Surrogate-model predictions

crystal & method & remark & result \\
\hline
tetragonal tin monoxide (001) on a cubic rubidium sulfide (110) substrate & surrogate r2SCAN+rVV10 & - & separation work 0.2 J/m^2 \\
P63/mmc Ti2AlN(0001) on R-3m Y2C(10-14) & surrogate r2SCAN+rVV10 & - & separation work 2.7 J/m^2 \\
Pm-3m YbPd(110) on P-3m1 HfTe2(0001) & surrogate r2SCAN+rVV10 & - & separation work 1.4 J/m^2 \\
trigonal lanthanum oxide (0001) on a trigonal SrGeTeO$_6$(0001) substrate & surrogate r2SCAN+rVV10 & - & separation work 0.9 J/m^2 \\
cubic SrTl(110) on a cubic dirhodium phosphide (110) substrate & surrogate r2SCAN+rVV10 & - & separation work 2.6 J/m^2 \\
cubic YMg(111) on a cubic lithium telluride (111) substrate & surrogate r2SCAN+rVV10 & this method failed a lab check: work of separation & separation work 0.9 J/m^2 \\
hexagonal Nb$_3$Se$_4$(10-10) on a hexagonal cadmium sulfide (11-20) substrate & surrogate r2SCAN+rVV10 & this method failed a lab check: work of separation & separation work 0.8 J/m^2 \\
Fm-3m PtIn2(111) on Pm-3n V3Sb(111) & surrogate r2SCAN+rVV10 & - & separation work 2.5 J/m^2 \\
cubic vanadium dihydride (111) on a hexagonal cobalt(10-10) substrate & surrogate r2SCAN+rVV10 & - & separation work 3.6 J/m^2 \\
trigonal discandium carbide (01-11) on a cubic ruthenium monosilicide (100) substrate & surrogate r2SCAN+rVV10 & this method failed a lab check: work of separation & separation work 3.5 J/m^2 \\
Fd-3m LiGa(111) on R-3m RbNdS2(10-11) & surrogate r2SCAN+rVV10 & this method failed a lab check: work of separation & separation work 0.6 J/m^2 \\
cubic silver(100) on a cubic gallium phosphide (100) substrate & surrogate r2SCAN+rVV10 & this method failed a lab check: work of separation & separation work 1.3 J/m^2 \\
orthorhombic Ir$_2$Si(100) on a tetragonal Zr$_3$Ge(100) substrate & surrogate r2SCAN+rVV10 & - & separation work 5.2 J/m^2 \\
Im-3m Ra(110) on Pna21 BeSiN2(010) & surrogate r2SCAN+rVV10 & this method failed a lab check: work of separation & separation work 1.4 J/m^2 \\
cubic LiGa(110) on a cubic lead(111) substrate & surrogate r2SCAN+rVV10 & - & separation work 1 J/m^2 \\
cubic zirconium dodecaboride (111) on a tetragonal Zr$_2$Ni(110) substrate & surrogate r2SCAN+rVV10 & - & separation work 6.8 J/m^2 \\
cubic gold(111) on a cubic CoGa(110) substrate & surrogate r2SCAN+rVV10 & - & separation work 2.5 J/m^2 \\
Fd-3m PrPt2(110) on P4/mmm NbRu(101) & surrogate r2SCAN+rVV10 & - & separation work 3.7 J/m^2 \\
cubic ZrMo$_2$(110) on a cubic rhodium(111) substrate & surrogate r2SCAN+rVV10 & - & separation work 5.4 J/m^2 \\
orthorhombic Zr$_3$AlN(010) on a cubic gold(110) substrate & surrogate r2SCAN+rVV10 & - & separation work 4.1 J/m^2 \\
tetragonal barium titanate (110) on a tetragonal cadmium silicon arsenide (101) substrate & surrogate r2SCAN+rVV10 & - & separation work 0.6 J/m^2 \\
P6/mmm TaB2(10-12) on Pm-3m NdCd(100) & surrogate r2SCAN+rVV10 & - & separation work 3.4 J/m^2 \\
tetragonal TaNi$_2$(001) on a trigonal IrGe$_4$(10-10) substrate & surrogate r2SCAN+rVV10 & - & separation work 3.2 J/m^2 \\
cubic Nb$_3$Te(110) on an orthorhombic scandium(III) sulfide (001) substrate & surrogate r2SCAN+rVV10 & this method failed a lab check: work of separation & separation work 2 J/m^2 \\
cubic chromium(111) on a cubic TaIr$_3$(111) substrate & surrogate r2SCAN+rVV10 & - & separation work 4.3 J/m^2 \\
cubic holmium monosulfide (100) on a cubic cadmium fluoride (110) substrate & surrogate r2SCAN+rVV10 & this method failed a lab check: work of separation & separation work 2.1 J/m^2 \\
tetragonal tantalum phosphide (001) on a tetragonal diplatinum silicide (100) substrate & surrogate r2SCAN+rVV10 & - & separation work 4.4 J/m^2 \\
cubic palladium(100) on a rhombohedral CaPdF$_6$(11-20) substrate & surrogate r2SCAN+rVV10 & this method failed a lab check: work of separation & separation work 1.2 J/m^2 \\
F-43m AlP(110) on Fd-3m Co3O4(110) & surrogate r2SCAN+rVV10 & - & separation work 2.7 J/m^2 \\
cubic magnesium sulfide (100) on an orthorhombic palladium diselenide (001) substrate & surrogate r2SCAN+rVV10 & - & separation work 0.3 J/m^2 \\
Al-terminated vanadium aluminum carbide (0001) (211 MAX structure) with a CuAu(101) overlayer & surrogate r2SCAN+rVV10 & this method has passed no lab check, and failed one on pairs that react & ideal work of separation (W$_{sep}$) 3.2 J/m^2 \\
P6/mmm TaB2(0001) on P63/mmc Be(0001) & surrogate r2SCAN+rVV10 & - & separation work 4.5 J/m^2 \\